Estimates only: a machine-learned model predicted what each named method would give, and no value below is a calculation or measurement. Some random noise has been added.

Next is the 1NN complex of a monovacancy with interstitial W in Ge, where ML-estimated HSE06 puts the binding energy (drop in energy from two distant neutral defects to one neutral pair) at 2.64 eV.
The value we adopt for the ML-estimated HSE06 defect-pair binding energy of the nearest-neighbour pair of As on the Si sublattice and W substituting for Si in silicon (remark: all defects neutral) is 1.34 eV.
If you need the defect-defect binding energy for As substituting for Si next to the Na_i defect in SiGe, ordered as zinc blende (the real alloy is random) (remark: all defects neutral), ML-estimated HSE06 gives 0.3 eV.
If you need the total binding energy (energy released on assembling the neutral cluster from isolated neutral defects) for a cluster of one Al and one Se substituted next to a vacancy in Si, ML-estimated HSE06 gives 4.1 eV.
We consider a pair of adjacent defects in SiGe, ordered as zinc blende (the real alloy is random) comprising one Mg atom in place of a host Ge atom and one C atom in an interstitial position, for which the ML-estimated HSE06 binding energy (drop in energy from two distant neutral defects to one neutral pair) is about 2.67 eV.
For an extra Mo atom between lattice sites bound to a vacancy whose nearest neighbours include one P in Ge (Fd-3m) (remark: all defects neutral), the ML-estimated HSE06 incremental interstitial binding energy is 3.30 eV.
